Estimates, from a fitted model

For each compound: ML-estimated bulk modulus [GPa]; ML-estimated shear modulus G [GPa]; ML-estimated atomic volume [Å³]; ML-estimated modulus of elasticity [gigapascals]
Ti2.7Co0.3Ge 130, 71, 16.1, 187
SrReH9 26.5, 18, 9.7, 44.5
Zn4GeSb2As2 63, 34, 23, 86
Ca(FeSi3)4 (Im-3) 149, 100, 13.6, 250
GdCuSeO 90, 38, 16.8, 94
Li2Fe(WO4)2 114, 50, 10.7, 128
chromium diselenide 42.8, 27, 19.7, 67
WOF2 (C2/m) 59, 37, 13.5, 92
K3TlCo3Cl10 20.7, 9, 26, 23.5
Sb3Se4 29.8, 15, 28, 36.2
NbSbO 146, 74, 17.0, 186
Ti(WS4)2 23.1, 14, 25, 36.6
CsFeO2 59, 24, 18.6, 64
H3Rh 85, 43, 6.9, 112
Nb0.4Mo0.6B2 289, 200, 8.7, 494
Lu5Sn3 72, 47, 26, 116